Neural-network predictions for possibly hypothetical materials (not simulated directly).

ML-r2SCAN, quasi-harmonic to first order run on Zr8Si9AgPd12 (P3) finished: r²SCAN orientation-averaged coefficient of linear thermal expansion at 300 K = 9.3 ppm/°C
ML-r2SCAN+rVV10 run on Fm-3m Th(110) on P42/mnm GeO2(100) (remark: this method failed a lab check) finished: work of separation = 3.99 J/m2
ML-r²SCAN run on Ba2PbSe4S2O15 (C2/c), (1 1 0)-oriented surface finished: specific surface energy = 0.30 J/m2
ML-r²SCAN run on SiRuB4 (Cmmm), (0 2 1)-oriented surface finished: specific surface energy = 1.69 J/m2
ML-HSE run on Sc2Ti2O7 (C2/m), neutral O vacancy (VO), O-rich finished: ΔE_f = 5.98 eV
ML-r²SCAN run on La3ScMg4 (P4/mmm) finished: formation enthalpy = -0.09 eV per atom
ML-HSE run on SrTeO3 (P2_1/m) finished: optical dielectric constant = 3.54
ML-r2SCAN+rVV10 run on bilayer ReSeS (remark: this method failed a lab check) finished: work of separation = 0.333 J/m2
ML-r²SCAN run on Ba5SrCu2 (Immm) finished: Drude plasma frequency = 1.85 eV
ML-HSE run on BaCa3Hf4O12 (P-6) finished: formation enthalpy = -3.43 eV per atom
ML-r²SCAN run on ErSi–O-terminated diamond(111) interface finished: interfacial energy γ = -5.92 J/m2
ML-r2SCAN+rVV10 run on OSe (P1) (remark: without LO-TO splitting) finished: highest Γ-point phonon frequency = 783 1/cm
ML-r²SCAN run on AlSn (P2_1) finished: G-modulus = 28.9 GPa
ML-r2SCAN+U run on Bi6CoO8(WO4)2 (C2) finished: G-modulus = 39.4 GPa
ML-r2SCAN+rVV10 run on Pd(110) [Fm-3m]/GdGaO3(001) [Pnma] interface (remark: this method failed a lab check) finished: work of separation = 1.78 J/m2
ML-HSE06 + SOC run on Ga0.6875In0.3125As/In0.0625Al0.5625Ga0.375As heterojunction on a (001) In0.25Al0.75As substrate (remark: this method failed a lab check) finished: conduction band step from In0.3125Ga0.6875As to In0.0625Al0.5625Ga0.375As = 0.70 eV